Neural-network predictions for possibly hypothetical materials (not first-principles results)

| Compound | Symmetry | Theory | Remark | ∂Eg/∂p [meV/GPa] |
|---|---|---|---|---|
| Na2RhOF4 | C2/c, monoclinic | ML-r2SCAN+U | - | -7 |
| Li2Sc2SnS6 | C2/m, monoclinic | ML-r2SCAN | - | -53 |
| CuBa2(AsO4)2 | P-1, triclinic | ML-r2SCAN | - | 5 |
| Sr3Sc2Bi4 | C2/c, monoclinic | ML-r2SCAN+rVV10 | - | -59 |
| Cu3V7O19 | C2/c | ML-r2SCAN | - | -4 |
| SbSe(SSe4) | Cc, monoclinic | ML-r2SCAN | - | -141 |
| PrV3O9 | C2221, orthorhombic | ML-r2SCAN | 4f levels left out | 8 |
| BiScSe3 | R3m, rhombohedral | ML-r2SCAN+rVV10 | - | -114 |
| DyBiW2O8 | P-1 | ML-r2SCAN | 4f levels left out | -9 |
| K2CdInOsBr12 | Pm, monoclinic | ML-r2SCAN+rVV10 | - | -59 |
| Pb2GaSbO6 | R3 | ML-r2SCAN+U | - | -5 |
| Se10H9BrClNO2 | P21, monoclinic | ML-r2SCAN+rVV10 | - | -75 |